Machine-learning estimates (not first-principles results):

1. monoclinic S2 Sc3 Si1 (space group C2/m, No. 12): ML-r²SCAN bulk modulus B0 93 GPa
2. tetragonal Co4 Mn3 (space group I4/mmm, No. 139): ML-r²SCAN estimated VBM–CBM gap 0.00 eV
3. junction between β-(InₓGa₁₋ₓ)₂O₃ (x = 0.125) and β-AlGaO₃ (substrate: β-Al₀.₂₅Ga₁.₇₅O₃(001)): an ML model of a dielectric-dependent hybrid + spin-orbit coupling (remark: this method failed a lab check) Ec(β-AlGaO₃) - Ec(β-In₀.₂₅Ga₁.₇₅O₃) 1.11 eV
4. orthorhombic Al5 As3 S3 (space group Pmm2, No. 25), single As ↔ S site swap, charge: 0: ML-r²SCAN E_f (close antisite pair) 0.96 eV
5. junction between SrZrₓHf₁₋ₓO₃ (x = 0.25) and strontium stannate (substrate: SrTiO₃(001)): an ML model of a dielectric-dependent hybrid + spin-orbit coupling (remark: this method failed a lab check) Ev(SrZr₀.₂₅Hf₀.₇₅O₃) - Ev(SrSnO₃) 0.32 eV
6. Hf2Ni2P3 (space group C2/m): ML-rev-vdW-DF2 estimated VBM–CBM gap 0.00 eV
7. tetragonal Ag1 Sc3 Te2 (space group P4/mmm, No. 123), V(Sc)× defect, Sc-rich: ML-r²SCAN defect formation energy 0.89 eV
8. Ag₁₃Ga₉Te₇₈ glass (at.%): ML-r2SCAN+rVV10 (remark: a learned potential made the glass) E_form 0.01 eV atom⁻¹
9. orthorhombic Cu1 La1 S3 Sr1 (space group Pnma, No. 62), (210)-oriented surface: ML-r²SCAN IP 4.39 eV
10. CaAl₂ deposited on c-BN(001): ML-r²SCAN interfacial energy 3.10 J m-2
11. Ti7VSe8 (space group P-6m2): ML-r²SCAN estimated VBM–CBM gap 0.00 eV
12. Sr5Ir3 (space group P63/mcm): ML-r²SCAN average linear thermal expansion coefficient at 300 K 14.4 ppm/K